## Zn4Rh6O12S [P21/c]
ML-r2SCAN results
mean lattice thermal conductivity with one isotope of each element at 300 K by the Boltzmann equation in r2SCAN: 24.7 W/(m K)

## Mo2 O11 P2 [Pnma, orthorhombic]
ML-r2SCAN results
remark: without LO-TO splitting
top optical phonon: 1246 cm⁻¹

## AlP0.8125As0.1875/In0.25Al0.4375Ga0.3125As heterojunction, (001) orientation, at the in-plane lattice constant of GaAs
ML-HSE06 + spin-orbit coupling results
remark: this method failed a lab check
hole barrier from the first layer into the second: -0.68 eV

## Be16AlV8Ga7As32 [Pc], (011) surface
ML-r2SCAN results
ionization potential: 5.09 eV

## Cu3TaTe4 [P-43m]
ML-r2SCAN+rVV10 results
hole mass: 0.57 m_e

## glassy Ge0.43In0.34W0.2Bi0.03O2.02
ML-r2SCAN+rVV10 results
remark: a learned potential made the glass
Young's modulus: 64 GPa

## Br7 Hg2 La3 Se3 [Pnma, orthorhombic], for T = 300 K
ML-r2SCAN+rVV10 results
isotopically pure lattice thermal conductivity: 0.48 W/(m K)

## B1 Ba1 La1 S4 [I-4m2, tetragonal]
ML-r2SCAN results
electronic permittivity: 5.61

## a-Mg0.6Zr0.4O1.4 in contact with SiGe
ML-r2SCAN with hybrid band edges results
remark: a learned potential made the glass; this method failed a lab check
electron barrier: 2.04 eV

## glassy Hf0.62Al0.27Ta0.11O1.92
ML-r2SCAN results
remark: a learned potential made the glass
static dielectric constant: 16.6

## O8 Si1 Sn3 [P3_221, trigonal], H(i)
an ML model of the study of a defect (r2SCAN, against HSE06's band edges, with one trapped carrier's self-interaction removed) results
remark: further charges may be stable
defect's formation energy in mid-gap, under the growth that favours it: -0.36 eV

## melt-quenched amorphous W0.54Ti0.46
ML-r2SCAN results
remark: a learned potential made the glass
density: 12.24 g/cm³

## SrMg4SnMoN6 [R3]
ML-r2SCANh results
energy of formation: -0.72 eV per atom

## Cc Ga2Se3(010) on F-43m ZnSe(110), fit 2
ML-r2SCAN+rVV10 with HSE06 band edges results
valence offset (film less substrate): 0.05 eV

## (101) Cu1 Ru1 Zn1 surface [Pnma, orthorhombic]
ML-RPBE results
adsorption energy of H by RPBE: -0.41 eV

## ZnSe (110) covered by HfN
ML-r2SCAN results
interface energy: 0.89 J/m²

## chalcopyrite AgGaTe2 (101)/orthorhombic Mg2SiO4 (100) junction
ML-r2SCAN+rVV10 results
remark: this method failed a lab check
work of separation: 0.56 J/m²

## amorphous In78Sb14As8 oxide
ML-r2SCAN+rVV10 results
remark: a learned potential made the glass
Young's modulus: 104 GPa

## Co1 Ge2 La2 [C2/m, monoclinic]
ML-r2SCAN results
plasma frequency: 1.43 eV

## glassy aluminum yttrium oxynitride (Al0.51Y0.49O1.147N0.235)
ML-HSE06 results
remark: a learned potential made the glass
estimated gap with tail states: 4.10 eV

## Au2 O5 Ru1 [P2_1/c, monoclinic]
ML-HSE06 results
estimated band gap: 1.12 eV

## Fe2 Ir5 Nb1 Ru1 Tc2 [Pbam, orthorhombic]
ML-r2SCAN results
shear modulus: 158 GPa

## Mg3Be4Te7 [P3m1], (11-20) surface
ML-r2SCAN results
surface energy: 0.35 J/m²

## (001) Ni9 Pd1 Sb2 surface [P4/mmm, tetragonal]
ML-r2SCAN results
work function: 4.50 eV

## Bi4Ti3O12 [R-3], (0001) surface, from the bulk band edges
ML-HSE06 results
ionization potential: 5.89 eV

## C14H10Ag2N2O9 [C2/c, monoclinic]
ML-r2SCAN+rVV10 results
hole mass: 8.4 m_e

## cubic Ca3SnO (110)/orthorhombic RbO (011) heterojunction
ML-r2SCAN+rVV10 with HSE06 band edges results
valence offset (film less substrate): 2.90 eV

## (10-11) Eu1 I8 Ni3 Zn2 surface [C2/m, monoclinic]
ML-r2SCAN results
work function: 4.56 eV

## As1 F1 Zr1 [P6_3mc, hexagonal]
ML-r2SCAN results
energy of formation: -2.22 eV per atom

## In4 S5 [Pnma, orthorhombic]
ML-HSE06+D3 results
energy of formation: -0.65 eV per atom

## Mo26 Sb1 [R-3m, rhombohedral]
ML-r2SCAN results
estimated band gap: 0.00 eV

## amorphous Ti52Al26Zr22 oxide
ML-r2SCAN results
remark: a learned potential made the glass
static dielectric constant: 22.0